Estimated by a model fitted to DFT

formula  functional  remark  W_sep [J/m2]
TiTc (100) [Pm-3m]/ScPt (110) [Pm-3m] interface  ML-estimated r2SCAN+rVV10  -  3.51
Cu (001) bonded to Ta-terminated Ta2AlC (0001)  ML-estimated r2SCAN+rVV10  this method has passed no lab check, and failed one on pairs that react  4.62
SrMg (110) [Pm-3m]/NbTe2 (20-1) [C2/m] interface  ML-estimated r2SCAN+rVV10  -  1.41
Sr (001) bonded to VC (110)  ML-estimated r2SCAN+rVV10  this method has passed no lab check, and failed one on pairs that react  2.46
TiH2 (101) [I4/mmm]/TaSi2 (10-11) [P6422] interface  ML-estimated r2SCAN+rVV10  -  2.41
Pnnm CrB4(100) on P21/c Sr2B2O5(100)  ML-estimated r2SCAN+rVV10  this method failed a lab check: work of separation  1.68
MgPSe3 (0001) [R-3]/KCl (110) [Fm-3m] interface  ML-estimated r2SCAN+rVV10  -  0.21
K (110) bonded to HfC (110)  ML-estimated r2SCAN+rVV10  this method has passed no lab check, and failed one on pairs that react  1.17